Surrogate-model predictions

gallium arsenide, complex of vanadium at an interstitial site and K at an interstitial site by estimated DFT-HSE06 (remark: shallow levels aren't counted) → (2+/+) double donor level above the valence band 0.88 eV